Surrogate-model predictions

According to ML-estimated HSE06, Hf on Si's site next to a vacancy of Ge in zinc-blende SiGe (F-43m) (an ordered alloy) (remark: shallow levels aren't counted) has a charge-state transition level (0/-1) under the CBM of 0.77 eV.
According to ML-estimated HSE06, the Zr-Cr pair (Zr$_\text{La}$–Cr$_\text{i}$) in hexagonal La$_2$O$_3$ (remark: shallow levels aren't counted) has a charge-state transition level (+1/0) under the CBM of 0.76 eV.